Formula & Space group & Functional & Result \\
\hline
LaCoGa5 & No. 123 & ML-r2SCAN & electron-phonon resistivity at 300 K 19 micro-ohm cm \\
VPd2 on AlAs(001) & - & ML-r2SCAN & interfacial energy γ 0.3 J/m2 \\